Surrogate-model predictions

a HfH2 (101)/Ti5Si3 (10-11) junction was studied in ML-predicted r²SCAN+rVV10, where its interface separation energy equals 2.91 J/m^2.
Within ML-predicted r²SCAN+rVV10, Fm-3m ScSb(100) on R-3m TlSbTe2(11-20) (remark: this method failed a lab check: work of separation) is found to have an interface separation energy of 0.49 J/m^2.
Within ML-predicted r²SCAN+rVV10, a Bi2O2Se (101)/hexagonal ZnS (10-10) junction is found to have an interface separation energy of 0.62 J/m^2.
a RuB2 (100)/Sr2NI (0001) junction was studied in ML-predicted r²SCAN+rVV10 (remark: this method failed a lab check: work of separation), where its interface separation energy equals 0.43 J/m^2.
Within ML-predicted r²SCAN+rVV10, a TaSb2 (20-1)/Mo (110) junction is found to have an interface separation energy of 2.93 J/m^2.
an AgInSe2 (101)/AlP (110) junction was studied in ML-predicted r²SCAN+rVV10, where its interface separation energy equals 0.68 J/m^2.
a film of Cr (110) on Si-terminated CoSi (111) was studied in ML-predicted r²SCAN+rVV10 (remark: this method has passed no lab check, and failed one on pairs that react), where its work of interfacial separation per unit area equals 3.93 J/m^2.
Within ML-predicted r²SCAN+rVV10, a GdTaO4 (001)/BiOF (001) junction is found to have an interface separation energy of 1.26 J/m^2.
a film of Sr (001) on Ta2B (101) was studied in ML-predicted r²SCAN+rVV10 (remark: this method has passed no lab check, and failed one on pairs that react), where its work of interfacial separation per unit area equals 1.87 J/m^2.
a Zr5Te6 (11-20)/HfTe2 (0001) junction was studied in ML-predicted r²SCAN+rVV10, where its interface separation energy equals 0.61 J/m^2.
an Y2Ti2O7 (100)/CdAs2O6 (10-10) junction was studied in ML-predicted r²SCAN+rVV10, where its interface separation energy equals 1.73 J/m^2.
C2/c Ta2O5(110) on Fm-3m Li2Se(110) was studied in ML-predicted r²SCAN+rVV10, where its interface separation energy equals 0.93 J/m^2.
a TaNi2 (110)/Bi2Te3 (0001) junction was studied in ML-predicted r²SCAN+rVV10 (remark: this method failed a lab check: work of separation), where its interface separation energy equals 1.58 J/m^2.
Within ML-predicted r²SCAN+rVV10, P42/mnm TaO2(100) on Pnma PtGe(101) is found to have an interface separation energy of 0.7 J/m^2.
Within ML-predicted r²SCAN+rVV10, a NdMg2 (100)/LaCuOS (001) junction (remark: this method failed a lab check: work of separation) is found to have an interface separation energy of 2.13 J/m^2.
Within ML-predicted r²SCAN+rVV10, C2/m CoGe(110) on R-3m HgIn(10-14) is found to have an interface separation energy of 2.22 J/m^2.
Within ML-predicted r²SCAN+rVV10, a NdTe (100)/LiGa (110) junction is found to have an interface separation energy of 0.94 J/m^2.
a MgB2 (10-11)/NbIr3 (100) junction was studied in ML-predicted r²SCAN+rVV10, where its interface separation energy equals 4.24 J/m^2.
a Co2Al9 (101)/SrMg2Sb2 (0001) junction was studied in ML-predicted r²SCAN+rVV10 (remark: this method failed a lab check: work of separation), where its interface separation energy equals 1.38 J/m^2.
a PtAl (110)/CuInS2 (101) junction was studied in ML-predicted r²SCAN+rVV10 (remark: this method failed a lab check: work of separation), where its interface separation energy equals 1.56 J/m^2.
a VNi3 (001)/Mo3Ga (100) junction was studied in ML-predicted r²SCAN+rVV10, where its interface separation energy equals 5.28 J/m^2.
a TaP (001)/ThNiSn (100) junction was studied in ML-predicted r²SCAN+rVV10 (remark: this method failed a lab check: work of separation), where its interface separation energy equals 3.44 J/m^2.
Within ML-predicted r²SCAN+rVV10, P21 HfZrO4(001) [ferroelectric hafnia (100)] on Fm-3m Rb2PtCl6(100) is found to have an interface separation energy of 0.28 J/m^2.
Within ML-predicted r²SCAN+rVV10, a tetragonal MoO2 (101)/Mg (10-11) junction is found to have an interface separation energy of 2.06 J/m^2.